# Neural-network predictions for known or invented materials (not first-principles results)

When PaAg$_3$PtPb (space group R3m) is calculated with ML-r²SCAN, the bulk modulus is 105 GPa. When a-Cd$_{16}$Sb$_6$S$_{78}$ is calculated with ML-r2SCAN+D3 (remark: a learned potential made the glass), the formation energy is -0.17 eV/atom. We ran ML-HSE06 on a SbNS$_2$Cl$_6$(001) slab (space group Immm) (from the bulk band edges) and found that its ionization potential is 7.65 eV. When a RhPd$_5$In$_6$(001) slab (space group Cmmm) is calculated with ML-r²SCAN, the surface energy is 1.12 J/m². We ran an ML model of the study of adsorption in HSE06+D4 (starting from r2SCAN's structures) on a MgNi$_{14}$Pt(101) slab (space group P4/mmm) and found that its adsorption energy of S by HSE06+D4 is -2.39 eV. We ran ML-r²SCAN on Ca$_4$Lu$_8$Ta$_2$Zn$_2$O$_{23}$ (space group P2/c) and found that its hole mass is 3.8 m_e. We ran ML-r2SCAN+rVV10 on the CaHBr(001)/SrTiO$_3$(100) interface, fit 2 (remark: this method failed a lab check) and found that its work of separation is 0.37 J/m². We ran ML-r2SCAN, from the Fermi surface on Al2CoIn8 (space group P4/mmm) and found that its mean plasma frequency is 5.65 eV.